Estimates from a network trained on simulations for possibly hypothetical materials

The neutral point defect V$_{N}$ in ReCa$_3$N$_3$ (P6$_3$/m) (in the nitrogen-rich limit) was studied in ML-r²SCAN, where its E$_f$ equals 2.98 eV.
Within ML-r²SCAN, the neutral point defect V$_{Sc}$ in Cr$_4$Sc$_2$Si$_5$ (Ibam) (in the scandium-rich limit) is found to have an E$_f$ of 3.17 eV.
Within ML-r²SCAN, the neutral point defect V$_{Co}$ in Pt$_9$Co$_{12}$Al$_5$Nb$_6$ (Pmmm) (in the cobalt-rich limit) is found to have an E$_f$ of 0.90 eV.
Within ML-r²SCAN, a neutral Si vacancy in Ni2SiO4 (P21/c) (Si-rich) is found to have an E$_f$ of 12.00 eV.
The neutral point defect v$_{Ag}$ in V$_5$LiBiAg$_5$Cs$_{12}$Te$_{20}$Se$_4$ (F222) (in the silver-rich limit) was studied in ML-r2SCAN+rVV10, where its E$_f$ equals 1.07 eV.
A neutral Si vacancy in SiAg4B (P2/m) (Si-rich) was studied in ML-r²SCAN, where its E$_f$ equals 0.52 eV.
Within ML-r2SCAN+rVV10, the neutral point defect V$_{Zn}$ in ordered ZnTe$_{0.75}$S$_{0.25}$ (Pmm2) (in the zinc-rich limit) is found to have an E$_f$ of 2.33 eV.
The neutral point defect V$_{Al}$ in AlPdHf (Amm2) (in the aluminum-rich limit) was studied in ML-r²SCAN, where its E$_f$ equals 2.52 eV.
A neutral Sn vacancy in Zr2Sn3 (Cmce) (Sn-rich) was studied in ML-r²SCAN, where its E$_f$ equals 1.50 eV.
Within ML-r²SCAN, a neutral O vacancy in Sr5Ir6O18 (Im-3) (O-rich) is found to have an E$_f$ of 2.72 eV.
The neutral point defect V$_{Ba}$ in Ag$_3$Ba$_5$ (I4/mcm) (in the barium-rich limit) was studied in ML-r²SCAN, where its E$_f$ equals 0.85 eV.
The neutral point defect V$_{Ru}$ in GaRu$_3$Ge$_2$ (P2$_1$2$_1$2$_1$) (in the ruthenium-rich limit) was studied in ML-r²SCAN, where its E$_f$ equals 0.53 eV.